Rough figures, taken from calculations and perturbed at random.

The approximate DFT-r2SCAN prediction for the segregation energy at the deepest site of Os in the W matrix (T = 750 K) is -1.98 eV.
Approximate DFT-r2SCAN | Ru in Ti at 400 K | segregation energy at the deepest site | -1.24 eV
At the approximate DFT-r2SCAN level, the segregation energy at the deepest site for Ag in the Ni matrix (T = 700 K) is about -0.89 eV.
What does approximate DFT-r2SCAN give for the segregation energy at the deepest site of P in the Pt matrix (T = 800 K)? about -1.99 eV.
For reference, the approximate DFT-r2SCAN segregation energy at the deepest site for Y in the Co matrix (T = 450 K) is -2.8 eV.
The short answer is that the approximate DFT-r2SCAN segregation energy at the deepest site for the Al impurity in HCP Co at T = 800 K is about -0.27 eV.
Checked the approximate DFT-r2SCAN segregation energy at the deepest site for vanadium in the Ta matrix (T = 900 K) and got about -0.3 eV.
